Surrogate-model predictions

When cubic InTe(100) on a cubic Nb₃Al₂C(100) substrate is calculated with ML-predicted r2SCAN+rVV10, the work of separation is 1.9 J/m^2.
We ran ML-predicted r2SCAN+rVV10 on tetragonal Zr₃Te(100) on a hexagonal Ti(10-11) substrate and found that its work of separation is 3.4 J/m^2.
When cubic V(100) on a cubic V₃Sn(100) substrate is calculated with ML-predicted r2SCAN+rVV10, the work of separation is 4.4 J/m^2.
When Pnma Cr3C2(001) on I-42d ZnSnP2(100) is calculated with ML-predicted r2SCAN+rVV10 (remark: this method failed a lab check: work of separation), the work of separation is 2.6 J/m^2.
When W(110) [Im-3m] on a monoclinic GdTaO₄(010) substrate is calculated with ML-predicted r2SCAN+rVV10 (remark: this method failed a lab check: work of separation), the work of separation is 1.8 J/m^2.
When tetragonal La₂O₂Te(101) on a trigonal Mg₃Sb₂(01-11) substrate is calculated with ML-predicted r2SCAN+rVV10, the work of separation is 0.4 J/m^2.
We ran ML-predicted r2SCAN+rVV10 on orthorhombic BaPd(010) on a rhombohedral Ti₂O₃(11-20) substrate and found that its work of separation is 0.9 J/m^2.
When cubic PrMg(100) on a tetragonal MnIr(112) substrate is calculated with ML-predicted r2SCAN+rVV10, the work of separation is 3.4 J/m^2.
When Fm-3m Pt(100) on Pmn21 Cu2HgSiSe4(010) is calculated with ML-predicted r2SCAN+rVV10 (remark: this method failed a lab check: work of separation), the work of separation is 2 J/m^2.
When orthorhombic YSi(001) on a tetragonal NbGa₃(001) substrate is calculated with ML-predicted r2SCAN+rVV10, the work of separation is 2.2 J/m^2.
When R-3m KYS2(0001) on Fm-3m HgF2(111) is calculated with ML-predicted r2SCAN+rVV10, the work of separation is 0.7 J/m^2.
We ran ML-predicted r2SCAN+rVV10 on cubic LaS(100) on a tetragonal Sr₄As₂O(001) substrate (remark: this method failed a lab check: work of separation) and found that its work of separation is 0.6 J/m^2.
We ran ML-predicted r2SCAN+rVV10 on Pm-3m Ti3InN(100) on Fm-3m ThN(100) and found that its work of separation is 2.3 J/m^2.
We ran ML-predicted r2SCAN+rVV10 on P4/mmm CoPt(101) on Fm-3m AcH2(111) and found that its work of separation is 2.6 J/m^2.
When tetragonal Co₂B(110) on a trigonal AgScSe₂(10-12) substrate is calculated with ML-predicted r2SCAN+rVV10 (remark: this method failed a lab check: work of separation), the work of separation is 2.2 J/m^2.
We ran ML-predicted r2SCAN+rVV10 on cubic NiAl(110) on a cubic TaIr₃(111) substrate and found that its work of separation is 4.2 J/m^2.